Estimated by a model fitted to DFT

Crystal	Space group	Case	Method	Remark	Result
ordered Hf₀.₅Zr₀.₅O₂	#7	pair made of Lu at the Hf position and Sc at the Zr position, an ordered alloy	ML-predicted HSE06	shallow levels aren't counted	(2-/0) level relative to the valence band maximum 1.14 eV
monoclinic HfO₂	#14	pair made of Na at the Hf position and an O self-interstitial	ML-HSE06	shallow levels aren't counted	(5-/3-) level relative to the valence band maximum 3.2 eV
wurtzite AlN	P63mc	Sn on Al's site next to Zr on Al's site	ML-HSE06	shallow levels aren't counted	(2-/-) level relative to the valence band maximum 5.36 eV